All results below come from a machine-learned surrogate that estimates what the named method would give; none is a calculation or measurement. Some random noise has been added.

This section concerns Ta_i-v_O in rhombohedral lanthanum aluminum oxide (R-3c), whose pair binding energy (energy released on pairing) for neutral pair from neutral constituents in surrogate hybrid DFT (HSE06) is about 2.6 eV.
This section concerns the Ru interstitial located at the Si(001)/a-Zr0.7La0.3O1.85 boundary (remark: an idealized interface; a learned potential made the glass), whose interfacial segregation energy (energy at the preferred interface site, taking the semiconductor interior as zero) in surrogate DFT (r2SCAN) is -0.1 eV.
At the surrogate hybrid DFT (HSE06) level, the binding energy E_b (positive means attraction) for neutral defects for a hydrogen–antimony defect pair (H(C)–Sb(C)) in 3C-SiC (F-43m, no. 216) is 3.35 eV.
What does surrogate DFT (r2SCAN) give for the bulk-to-interface transfer energy (dopant energy at the best interface site minus that in the semiconductor) of a substitutional N atom at an interface site in the IrGa (relaxed from COD 1523837)/Si(110) stack (remark: an idealized interface)? -2.06 eV.
Property: binding energy (positive if they attract) (between neutral defects); system: S on Ge's site next to vanadium on Ge's site in diamond-cubic Ge (Fd-3m); surrogate hybrid DFT (HSE06) value: 1.5 eV.
Here the segregation energy per dopant atom for an interstitial Zr atom placed at the Ta2B-on-Si(111) interface (remark: an idealized interface) is given by surrogate DFT (r2SCAN) as -3.34 eV.
For a system consisting of a Sb-on-Te substitution next to a Pd-on-Zn substitution in zinc-blende ZnTe, the surrogate hybrid DFT (HSE06) binding energy (neutral defects, positive means attraction) is 2.0 eV.
In this work, the work of separation for the Sr(111)-on-TiAl-terminated antiperovskite-structured Ti3AlC(001) interface carrying a sheet density of 4.3e14 O atoms per cm² (remark: not checked against measurements) at the surrogate DFT (r2SCAN) level is 1.1 J m-2.
This section concerns the Agᵢ-Hfᵢ complex in wurtzite BeO, whose pair binding energy for neutral pair from neutral constituents (positive = bound) in surrogate hybrid DFT (HSE06) is about -0.7 eV.
In surrogate hybrid DFT (HSE06), the association energy for neutral pair from neutral constituents (energy cost of separating the pair) associated with a N interstitial defect paired with a Fe atom occupying a Si lattice site in zircon (ZrSiO4) is 2.5 eV.
Within the surrogate DFT (r2SCAN) approximation, the dopant segregation energy (positive if the dopant prefers the semiconductor interior to every interface site) for an extra Na atom between lattice sites sitting between the Nb3Sn (relaxed from COD 1523423) film and the Si(001) surface (remark: an idealized interface) takes the value -2.06 eV.
Question: For an interstitial Zn atom placed at the TaN-on-SiGe(110) interface (remark: an idealized interface), what is the interfacial dopant segregation energy in surrogate DFT (r2SCAN)? Answer: -2.83 eV.
The predicted dopant segregation energy for S on a host lattice site at the buried interface of LaZn4-covered Si(001) (remark: an idealized interface), using surrogate DFT (r2SCAN), is -3.60 eV.
For reference, the surrogate r²SCAN+rVV10 impurity-modified work of separation for lithium niobate-structured LiTaO3(10-10) covered first with 1.1e15 atoms/cm² of N and then with Nb(110) (remark: this method failed a lab check: a work of adhesion's change between two substrates) is 1.87 J m-2.
Question: For a Br–Be defect pair (Br_O–Be_Zr) in zircon-type ZrSiO₄, what is the binding energy of the complex (positive means attraction) for neutral pair from neutral constituents in surrogate hybrid DFT (HSE06)? Answer: 6.9 eV.
The table lists the surrogate DFT (r2SCAN) energy of segregation (dopant at the optimal interface site minus dopant in the semiconductor) for the Ti interstitial at the RhSn (relaxed from COD 1538742)/Si(111) interface (remark: an idealized interface) as -2.0 eV.
